Neural-network predictions for possibly hypothetical materials:

When DyPt2Si in #62 is calculated with ML-r²SCAN, the longitudinal sound velocity is 4.18 km/s.

When Y8Ag2Ga in #12 is calculated with ML-r²SCAN, the longitudinal sound velocity is 3.93 km/s.

When ScBSe3 in #148 is calculated with ML-r2SCAN+rVV10, the longitudinal sound velocity is 3.90 km/s.

We ran ML-r2SCAN+U on ZnNi2SbO6 in #146 and found that its longitudinal sound velocity is 6.40 km/s.

When Sc2NiAuC in #51 is calculated with ML-r²SCAN, the longitudinal sound velocity is 5.26 km/s.

We ran ML-r²SCAN on Ta2W2Mo3 in #162 and found that its longitudinal sound velocity is 5.37 km/s.

We ran ML-r²SCAN on CeNiSb in #62 and found that its longitudinal sound velocity is 4.15 km/s.

We ran ML-r²SCAN on Lu2Zr6SiC2 in #148 and found that its longitudinal sound velocity is 4.93 km/s.

We ran ML-r²SCAN on V4Mo3Al in #123 and found that its longitudinal sound velocity is 6.39 km/s.

We ran ML-r²SCAN on Ta2CMn8Al in Cm and found that its longitudinal sound velocity is 5.21 km/s.

We ran ML-r2SCAN+rVV10 on Ti2SbO2 in #166 and found that its longitudinal sound velocity is 5.67 km/s.

We ran ML-r2SCAN+rVV10 on La4BeTa3 in #139 and found that its longitudinal sound velocity is 3.14 km/s.

When Ca2La2Ru in #123 is calculated with ML-r²SCAN, the longitudinal sound velocity is 3.55 km/s.

When Zr2GaAl3 in R-3m is calculated with ML-r²SCAN, the longitudinal sound velocity is 6.97 km/s.

We ran ML-r²SCAN on LaNbFe2Sn2 in #160 and found that its longitudinal sound velocity is 4.52 km/s.

We ran ML-r²SCAN on In3Co3Mo4Pd2 in #160 and found that its longitudinal sound velocity is 4.97 km/s.

We ran ML-r2SCAN+rVV10 on SrY2S4 in #63 and found that its longitudinal sound velocity is 5.46 km/s.

We ran ML-r2SCAN+rVV10 on Ba2ThMgCo2 in Cc and found that its longitudinal sound velocity is 2.42 km/s.

When NaHg4 in #87 is calculated with ML-r²SCAN, the longitudinal sound velocity is 2.07 km/s.

We ran ML-r²SCAN on Cl2AuZn in #11 and found that its longitudinal sound velocity is 2.53 km/s.

When RbSe in R3m is calculated with ML-r2SCAN+rVV10, the longitudinal sound velocity is 2.62 km/s.

When La4YAg3Pd6N2 in #4 is calculated with ML-r²SCAN, the longitudinal sound velocity is 3.98 km/s.

We ran ML-r²SCAN on Ca2Ti4Ge3As in #115 and found that its longitudinal sound velocity is 5.62 km/s.

When Zr24Zn6GaGe in #123 is calculated with ML-r²SCAN, the longitudinal sound velocity is 4.94 km/s.